formula; symmetry; system; method; remark; result
monoclinic MgSc2SiN4; P21/m, no. 11; -; ML-r²SCAN; -; static dielectric constant ε0 23
tetragonal Al2GeSe; I-42d, no. 122; missing aluminum atom, growth conditions giving the lowest defect formation energy; ML-r²SCAN with HSE06 band edges; further charges may be stable; formation energy (EF = Eg/2) 2.2 eV
monoclinic Ni2InAlO5; C2, no. 5; substitutional nitrogen impurity at the oxygen site; ML-r²SCAN with HSE06 band edges; further charges may be stable; E(0/+) - E_VBM 0.4 eV
monoclinic Hf4CuMg4; C2/m, no. 12; (2 0 -1) face; ML-r²SCAN; -; workfunction 3.7 eV